Surrogate-model predictions

ML-estimated HSE run on 4H-SiC, boron substitutional on carbon next to a magnesium substitutional on silicon finished: binding energy (energy cost of separating the pair) for B_C⁻¹ + Mg_Si⁻² → (B_C-Mg_Si)⁻³ = -1.76 eV
ML-predicted HSE run on m-HfO₂, arsenic substitutional on oxygen next to a titanium substitutional on hafnium finished: binding energy (energy cost of separating the pair) for Fermi level at the host's own trapped hole's level = -0.6 eV
ML-estimated HSE run on wurtzite GaN (P63mc), Ti on Ga's site next to interstitial Na finished: binding energy (energy cost of separating the pair) for neutral pair from neutral constituents = 0.17 eV
ML-estimated HSE run on diamond cubic Si (Fd-3m), As on Si's site next to interstitial Cr finished: binding energy (energy cost of separating the pair) for E_F = E_v + E_g/2 = -0.41 eV